Estimates only: a machine-learned model predicted what each named method would give, and no value below is a calculation or measurement. Some random noise has been added.

Question: For ZrO2(111) (baddeleyite type) covered first with S at a dose of 3.4e14 cm^-2 and then with AgMg(110) (remark: this method failed a lab check: a work of adhesion's change between two substrates), what is the work of separation (relaxed separated slabs minus the joined interface, per unit area, with the impurity on its preferred side) in surrogate r2SCAN+rVV10? Answer: 1.10 J/m2.
Note that the surrogate r²SCAN segregation energy (minimum dopant energy over interface sites minus its energy within the semiconductor) for a substitutional As atom where Mo3Si (A15) meets Ge(110) (remark: an idealized interface) is about -1.45 eV.
The table lists the surrogate r2SCAN+rVV10 relaxed separation work for Nb(110) on Ti-terminated 211 MAX-type Ti2AlN(0001) with 3.9e14 S atoms per square centimetre trapped beneath the film (remark: this method has passed no lab check, and failed one on pairs that react) as 3.20 J/m2.
Using surrogate HSE, we find that the association energy (energy released on pairing) for neutral pair from neutral constituents for the hydrogen-cobalt pair (H_Si–Co_Si) in silicon-I is about 1.8 eV.
In the case of a substitutional Se atom at the boundary between SiGe3(001) and a film of a-Al0.7Ca0.3O1.35 (remark: an idealized interface; a learned potential made the glass), the segregation energy per atom (most stable interface position minus a position inside the semiconductor) from surrogate r²SCAN is -1.2 eV.
For the association energy (isolated defects minus complex) for neutral defects for a pair made of C on the Mg site and B on the Mg site in B1 MgO, the surrogate HSE value is about 2.1 eV.
Method: surrogate r²SCAN; property: interfacial segregation energy (energy at the preferred interface site, taking the semiconductor interior as zero); structure: Hf at an interstitial site located at the SiGe(100)/TiNi2Ga (relaxed from COD 1522461) boundary (remark: an idealized interface); value: -3.5 eV.
Within surrogate r²SCAN, the relaxed adhesion energy (work per area to split the interface, minimized over which surface keeps the impurity) for the Bi(0001)/fluorite-type CoSi2(110) boundary decorated with 9.2 Mn atoms per square nanometre (remark: not checked against measurements) comes to 1.1 J/m2.
